LaNi [Pbcm] was studied in ML-r2SCAN, where its ρ(300 K) equals 104 μΩ cm. Within ML-r2SCAN, Ti3MnN [Cmcm] is found to have a ρ(300 K) of 73 μΩ cm. Hf2SnC [P63/mmc] was studied in ML-r2SCAN, where its ρ(300 K) equals 14.9 μΩ cm. PtAl2 [P63/mmc] was studied in ML-PBEsol + SOC, where its ρ(300 K) equals 11.2 μΩ cm. La9Ce3Ga3CuB4 [Pm-3m] was studied in ML-r2SCAN, where its ρ(300 K) equals 197 μΩ cm. Within ML-r2SCAN, La4Si3Ge3Pt8 [P4mm] is found to have a ρ(300 K) of 52 μΩ cm. Within ML-r2SCAN, Y₃Pa₂B₅C₂ [P3̄m1] is found to have a ρ(300 K) of 56 μΩ cm. Within ML-r2SCAN, TbNi₄Ge [Cmmm] is found to have a ρ(300 K) of 16.4 μΩ cm. Within ML-r2SCAN, Zn₄AuHg [Pmc2₁] is found to have a ρ(300 K) of 13.0 μΩ cm. Within ML-PBEsol, VPdSi [Pnma] is found to have a ρ(300 K) of 137 μΩ cm. Within ML-r2SCAN, Ru₃Al₂B₂ [Cmmm] is found to have a ρ(300 K) of 45.5 μΩ cm. Within ML-r2SCAN, Nb6W5Rh [Immm] is found to have a ρ(300 K) of 10.2 μΩ cm. Tb2Ir2Si [C2/c] was studied in ML-r2SCAN, where its ρ(300 K) equals 103 μΩ cm. Within ML-r2SCAN, SrCd2InFe6Rh8 [Amm2] is found to have a ρ(300 K) of 25.5 μΩ cm. Within ML-PBEsol + SOC, Sm₂AlS [Cmcm] is found to have a ρ(300 K) of 53 μΩ cm. Within ML-r2SCAN, PdSi₂ [Fm3̄m] is found to have a ρ(300 K) of 18.7 μΩ cm. SrPd₂In [Fm3̄m] was studied in ML-r2SCAN, where its ρ(300 K) equals 25.3 μΩ cm. Within ML-r2SCAN, Dy₆LuS₈ [Fm3̄m] is found to have a ρ(300 K) of 26.8 μΩ cm. Within ML-PBEsol + SOC, Sr2Ca2TlZn2 [Aem2] is found to have a ρ(300 K) of 78 μΩ cm. Within ML-PBEsol + SOC, Sr₂Au₃Sn [Pmm2] is found to have a ρ(300 K) of 29.4 μΩ cm. Hf₆BeBi₂ [P6̄2m] was studied in ML-r2SCAN, where its ρ(300 K) equals 50 μΩ cm. MnCoB [Ima2] was studied in ML-PBEsol, where its ρ(300 K) equals 44.3 μΩ cm. Within ML-PBEsol, TiNi₄Zn₃ [Pmma] is found to have a ρ(300 K) of 19.3 μΩ cm. Ti₄In₂BN [P3̄m1] was studied in ML-r2SCAN, where its ρ(300 K) equals 29.2 μΩ cm. DyCuAg [P6̄2m] was studied in ML-r2SCAN, where its ρ(300 K) equals 31.8 μΩ cm. Within ML-PBEsol, LaGa₂Al₂ [I4/mmm] is found to have a ρ(300 K) of 20.8 μΩ cm. Within ML-PBEsol + SOC, LaPtSb [P-62m] is found to have a ρ(300 K) of 78 μΩ cm. Within ML-r2SCAN, Al₃Ga₃Bi₁₀O₂ [R3̄m] is found to have a ρ(300 K) of 72 μΩ cm. Within ML-r2SCAN, La₂CaAl₃ [R3̄m] is found to have a ρ(300 K) of 51 μΩ cm. Zn₂InCo [Pm3̄m] was studied in ML-r2SCAN, where its ρ(300 K) equals 22.2 μΩ cm. Within ML-r2SCAN, SmCuB₄ [Cmm2] is found to have a ρ(300 K) of 21.5 μΩ cm. Within ML-PBEsol, CsSr₂As [R3̄m] is found to have a ρ(300 K) of 31.3 μΩ cm.